Predictions of a model fitted to DFT for known or invented materials.

ML-r2SCAN with HSE06 band edges predicts that N on O's site in Ba2MgGe2O7 (space group P-421m) (in the growth that favours it most) (remark: further charges may be stable) has a defect formation energy at the valence band maximum (q = 0) of 2.79 eV.
ML-r2SCAN with HSE06 band edges gives Si on In's site in Zr2Pd2InBi (space group I-42d) (in the growth that favours it most) (remark: further charges may be stable) a defect formation energy at the valence band maximum (q = 0) of 0.97 eV.
ML-r2SCAN with HSE06 band edges gives C on Si's site in Ru2Si3 (space group Pbcn) (in the growth that favours it most) (remark: further charges may be stable) a defect formation energy at the valence band maximum (q = 0) of 3.35 eV.
ML-r2SCAN with HSE06 band edges gives Mg at the Al position in aluminum molybdate (space group Pbcn) (growth conditions giving the lowest defect formation energy) (remark: further charges may be stable) a defect formation energy at the valence band maximum (q = 0) of 2.13 eV.
ML-r2SCAN with HSE06 band edges predicts that Al on Be's site in Be2C (space group Fm-3m) (in the growth that favours it most) (remark: further charges may be stable) has a defect formation energy at the valence band maximum (q = 0) of 2.68 eV.
ML-r2SCAN with HSE06 band edges predicts that P on S's site in AgZn3InS5 (space group P1) (in the growth that favours it most) (remark: further charges may be stable) has a defect formation energy at the valence band maximum (q = 0) of 1.62 eV.
ML-r2SCAN with HSE06 band edges gives Al at the Zr position in MgZr₂O₅ (space group Cmcm) (growth conditions giving the lowest defect formation energy) (remark: further charges may be stable) a defect formation energy at the valence band maximum (q = 0) of 2.35 eV.
ML-r2SCAN with HSE06 band edges predicts that Al on Fe's site in MnFeIn2O6 (space group P-1) (in the growth that favours it most) (remark: further charges may be stable) has a defect formation energy at the valence band maximum (q = 0) of 0.36 eV.
ML-r2SCAN with HSE06 band edges predicts that F at the S position in calcium disulfide (space group P6₃/m) (growth conditions giving the lowest defect formation energy) (remark: further charges may be stable) has a defect formation energy at the valence band maximum (q = 0) of 1.65 eV.
ML-r2SCAN with HSE06 band edges predicts that Cl on O's site in BaAl2(P2O7)2 (space group P-1) (in the growth that favours it most) (remark: further charges may be stable) has a defect formation energy at the valence band maximum (q = 0) of 3.23 eV.
ML-r2SCAN with HSE06 band edges gives N at the O position in magnesium orthosilicate (space group Imma) (growth conditions giving the lowest defect formation energy) (remark: further charges may be stable) a defect formation energy at the valence band maximum (q = 0) of 2.94 eV.
ML-r2SCAN+rVV10 with HSE06 band edges predicts that F at the S position in HfP₂S₆ (space group Fdd2) (growth conditions giving the lowest defect formation energy) (remark: further charges may be stable) has a defect formation energy at the valence band maximum (q = 0) of 1.42 eV.
ML-r2SCAN with HSE06 band edges predicts that Hg at the Zn position in zinc selenide (space group F4̄3m) (growth conditions giving the lowest defect formation energy) (remark: further charges may be stable) has a defect formation energy at the valence band maximum (q = 0) of 0.25 eV.
ML-r2SCAN+rVV10 with HSE06 band edges gives Br at the Se position in silicon diselenide (space group P2₁/c) (growth conditions giving the lowest defect formation energy) (remark: further charges may be stable) a defect formation energy at the valence band maximum (q = 0) of 1.69 eV.
ML-r2SCAN+rVV10 with HSE06 band edges gives antisite Hg on the Ca sublattice in HgCaSe₂ (space group I4̄2d) (growth conditions giving the lowest defect formation energy) (remark: further charges may be stable) a defect formation energy at the valence band maximum (q = 0) of -0.04 eV.
ML-r2SCAN with HSE06 band edges predicts that a Se monovacancy in CuMg₂InSe₄ (space group I4̄2m) (growth conditions giving the lowest defect formation energy) (remark: further charges may be stable) has a defect formation energy at the valence band maximum (q = 0) of 2.01 eV.
ML-r2SCAN with HSE06 band edges predicts that S vacancy in Be2Zn4Ag2GeS9 (space group I-42m) (in the growth that favours it most) (remark: further charges may be stable) has a defect formation energy at the valence band maximum (q = 0) of 1.78 eV.
ML-r2SCAN with HSE06 band edges gives Ir on Be's site in ZnBeSe2 (space group I-42d) (in the growth that favours it most) (remark: further charges may be stable) a defect formation energy at the valence band maximum (q = 0) of 2.00 eV.
ML-r2SCAN with HSE06 band edges predicts that antisite Fe on the W sublattice in Fe₂W₂O₉ (space group P1̄) (growth conditions giving the lowest defect formation energy) (remark: further charges may be stable) has a defect formation energy at the valence band maximum (q = 0) of 3.50 eV.
ML-r2SCAN with HSE06 band edges gives Cl at the O position in Y₃BiO₆ (space group R3̄) (growth conditions giving the lowest defect formation energy) (remark: further charges may be stable) a defect formation energy at the valence band maximum (q = 0) of 3.10 eV.
ML-r2SCAN with HSE06 band edges gives N on O's site in Rh6VO4(PO4)5 (space group Imm2) (in the growth that favours it most) (remark: further charges may be stable) a defect formation energy at the valence band maximum (q = 0) of 2.76 eV.
ML-r2SCAN with HSE06 band edges predicts that antisite Se on the S sublattice in In₂SeS₂ (space group Immm) (growth conditions giving the lowest defect formation energy) (remark: further charges may be stable) has a defect formation energy at the valence band maximum (q = 0) of -0.03 eV.
ML-r2SCAN with HSE06 band edges gives Zr on Sr's site in Sr3Ho2O6 (space group I4/mmm) (in the growth that favours it most) (remark: further charges may be stable) a defect formation energy at the valence band maximum (q = 0) of 2.26 eV.
ML-r2SCAN with HSE06 band edges gives interstitial H in InGa3O6 (space group P-1) (in the growth that favours it most) (remark: further charges may be stable) a defect formation energy at the valence band maximum (q = 0) of 1.53 eV.